Estimates, from a fitted model

Columns: ML-estimated bandgap [eV]; ML-estimated volume per atom [Å³/atom]; ML-estimated high-frequency permittivity; ML-estimated volume modulus [GPa]; ML-estimated thermal conductivity [W/m·K]
Cs2Ti0.88Sn0.12Br6 = 1.7, 34.4, 3.59, 11.8, 0.411
Cd0.05Ga0.8Sb0.95Te0.2 = 0.66, 29.5, 15.1, 53, 3.51
Tl2SnTe3 = 0.34, 33.1, 14.7, 19.4, 0.387
K2SrCr2O8 = 2.6, 15.24, 3.49, 41.5, 1.88
Ba2Ni0.25Cu0.75WO6 = 2.5, 13.23, 4.73, 131, 2.41
LiSr3NbO6 (R-3c, No. 167) = 4.0, 13.91, 3.83, 93, 1.40
InPS3 = 2.4, 22.5, 6.6, 30.4, 1.51
Li2ZnSn3S8 = 2.1, 21.0, 6.1, 52, 1.58
Rb2Au(IO3)5 = 2.6, 16.79, 3.82, 26.5, 0.89
Tl2Zn0.4Cd0.6SnO4 = 2.6, 17.05, 5.1, 57, 1.14
Sr2.26La0.74Sn0.77Bi2.23Se8 = 0.76, 28.6, 11.1, 42.4, 0.431
RbAlS2 = 4.6, 27.2, 3.54, 24.6, 1.66
Cs2Nd3Ag3Cl2O12 = 3.5, 17.17, 3.49, 55, 0.70
F10I4N4S4 = 3.1, 21.1, 3.28, 8.9, 1.07
Cs6InAs2.97Sb0.03 = 0.78, 40.4, 7.0, 18.0, 0.436
ZrLi2Cl6 = 4.8, 22.6, 3.19, 18.5, 1.36
CrAgSe1.94S0.06 = 0.52, 20.6, 11.2, 59, 0.475
Ba2Ca2Sb2O = 1.0, 30.0, 7.9, 43.6, 1.04
NdIO = 4.5, 25.3, 4.62, 39.0, 2.86
Cd5Ga3O9F = 3.0, 12.80, 3.76, 134, 3.58
Ni(CO)2 = 2.6, 12.68, 3.71, 53, 8.3
KScSe2 = 2.4, 25.8, 5.7, 44.4, 2.75
Fe0.8Sc1.2Pb3WO9 = 2.4, 13.29, 6.2, 113, 1.47
Zn0.3Ga0.61P0.7S0.39 = 2.2, 20.1, 7.8, 77, 8.6